Properties predicted by machine learning for materials that may not exist:

We ran ML-DFT (r2SCAN) on Mg2PN3 in Cmc21 and found that its static dielectric constant is 9.3.